Machine-learning estimates, not calculations

| formula | theory | remark | work of separation [J m-2] |
|---|---|---|---|
| P-3m1 CaMg2As2(0001) on R-3 ZnTiO3(0001) | ML-estimated r2SCAN+rVV10 | - | 1.48 |
| bcc Cs(110) deposited on orthorhombic Zr3AlN(021) | ML-estimated r2SCAN+rVV10 | - | 0.83 |
| cubic Laves phase ScNi2(110) deposited on tetragonal TaP(001) | ML-estimated r2SCAN+rVV10 | - | 5.06 |
| cubic Pd3Sn(110) deposited on orthorhombic ScGe2(010) | ML-estimated r2SCAN+rVV10 | - | 3.67 |
| orthorhombic Ni2Ge(001) deposited on rhombohedral Cs2O(0001) | ML-estimated r2SCAN+rVV10 | this method failed a lab check: work of separation | 0.6 |
| Al3Sc(111)–BiOCl(001) (matlockite type) interface | ML-estimated r2SCAN+rVV10 | this method failed a lab check: a work of adhesion's change between two substrates | 0.44 |
| sulvanite-type Cu3VSe4(100) deposited on tetragonal LaOF(001) | ML-estimated r2SCAN+rVV10 | - | 0.62 |
| P-3m1 CaCd2P2(10-11) on I-42d MgGeAs2(110) | ML-estimated r2SCAN+rVV10 | - | 0.56 |
| P-3m1 Zr5Te6(10-10) on P42/mnm TaO2(110) | ML-estimated r2SCAN+rVV10 | - | 1.75 |
| wurtzite-derived Mg2PN3(100) deposited on tetragonal BaMoO4(101) | ML-estimated r2SCAN+rVV10 | - | 1.15 |
| PuBr3-type DyCl3(010) deposited on rhombohedral BiI3(01-12) | ML-estimated r2SCAN+rVV10 | - | 0.2 |
| Sb(0001)–Si-terminated Mo5Si3(110) (W5Si3 type) interface | ML-estimated r2SCAN+rVV10 | this method has passed no lab check, and failed one on pairs that react | 0.97 |